Surrogate-model predictions

| crystal | symmetry | system | method | remark | result |
|---|---|---|---|---|---|
| elemental silicon (Si) | - | substitutional As paired with vanadium at an interstitial site | estimated hybrid DFT (HSE06) | shallow levels aren't counted | (1+/0) level relative to the valence band maximum 0.82 eV |
| monoclinic HfO2 | P21/c | nearest-neighbor pair of a vacant oxygen site and phosphorus in place of one oxygen atom | surrogate HSE06 | shallow levels aren't counted | transition level above valence band (-1/-2) 5.53 eV |
| zinc-blende GaAs | F-43m | nearest-neighbor pair of an extra, interstitial nitrogen atom and a Li_i interstitial | ML-HSE06 | shallow levels aren't counted | +1/0 level relative to the VBM 0.19 eV |
| quartz-type GeO2 | - | Sr on Ge's site next to interstitial H | ML-HSE06 | shallow levels aren't counted | ε(+1/0) − E_V 1.63 eV |
| α-Al2O3 | R-3c | complex of the Cd_Al substitutional defect and a single Hf atom replacing Al at nearest-neighbour separation | ML-predicted HSE06 | shallow levels aren't counted | ε(0/-1) above the valence band maximum 7.22 eV |
| monoclinic ZrO2 | - | Si at a Zr site beside Be on the Zr site | ML-HSE06 | shallow levels aren't counted | location of ε(+2/+1) above the valence band edge 0.48 eV |
| bulk hexagonal BN | - | complex of niobium replacing a boron atom and strontium in place of one boron atom | ML-predicted HSE06 | shallow levels aren't counted | transition level for -1/-2 relative to the VBM 5.38 eV |
| crystalline InGaZnO4, with Ga and Zn ordered in rows | - | substitutional La on the Ga sublattice next to Y replacing a Zn atom | ML-estimated HSE06 | shallow levels aren't counted | +2/+1 ionization level above the VBM 0.06 eV |
| diamond (C) | - | vanadium interstitial next to a substitutional nitrogen impurity | estimated HSE | shallow levels aren't counted | transition level above valence band (+1/0) 2.96 eV |
| wurtzite BeO | - | extra Cu atom between lattice sites directly beside P substituting for O | surrogate HSE06 | shallow levels aren't counted | transition level above valence band (+3/+2) 1.33 eV |
| β-Si3N4 | - | substitutional K on the Si site and Ti on the Si sublattice side by side | ML-predicted HSE06 | shallow levels aren't counted | transition level above valence band (+1/0) 0.97 eV |
| B1 MgO | - | Cl interstitial beside a Ga_Mg substitution | ML-estimated HSE06 | shallow levels aren't counted | ε(+2/+1) above the valence band maximum 2.66 eV |
| rutile TiO2 | P42/mnm | Ni_Ti-V_Ti complex | ML-HSE06 | shallow levels aren't counted | energy of the -5/-6 transition above the valence band top 1.26 eV |
| 4H-SiC | - | F on C's site next to S on Si's site | ML-estimated HSE06 | shallow levels aren't counted | E(+2/+1) − E_VBM 1.41 eV |
| wurtzite AlN | - | Fe on Al's site next to interstitial H | ML-predicted HSE06 | shallow levels aren't counted | (0/-1) level measured from the valence band maximum 4.17 eV |
| zinc-blende InP | - | nearest-neighbour pair of Y at a site normally held by In and the F-on-P substitution | ML-estimated HSE06 | shallow levels aren't counted | transition level above valence band (+2/+1) 0.83 eV |
| β-Ga2O3 | - | manganese atom at an interstitial site beside zinc substituting for gallium | ML-predicted HSE06 | shallow levels aren't counted | ε(+1/0) − E_V 3.15 eV |
| rhombohedral LaAlO3 | - | Re on the Al site next to Re at a La site | estimated HSE06 | shallow levels aren't counted | ε(+6/+5) above the valence band maximum 1.62 eV |
| rutile SnO2 | - | Be on Sn's site next to Sr on Sn's site | estimated HSE06 | shallow levels aren't counted | location of ε(+2/+1) above the valence band edge 0.04 eV |
| C-type Y2O3 | - | single N atom replacing O and a single Cu interstitial side by side | surrogate HSE06 | shallow levels aren't counted | location of ε(+2/+1) above the valence band edge 1.77 eV |
| α-quartz SiO2 | - | Be on Si's site next to C on Si's site | estimated HSE06 | shallow levels aren't counted | location of ε(-1/-2) above the valence band edge 3.59 eV |
| germanium | - | nearest-neighbour pair of C at a site normally held by Ge and an extra C atom between lattice sites | surrogate HSE06 | shallow levels aren't counted | 0/-1 level, VBM-referenced 0.73 eV |
| Hf0.5Zr0.5O2 in hafnia's polar orthorhombic form, with Hf and Zr in alternate (001) planes | - | F on the O sublattice in the first coordination shell of C substituting for Hf | ML-estimated HSE06 | shallow levels aren't counted | +1/-1 level relative to the VBM 4.2 eV |
| 2H-WSe2 | - | Ca_W-Ge_W pair | ML-predicted HSE06 | shallow levels aren't counted | ε(-2/-3) referenced to the valence band edge 1.29 eV |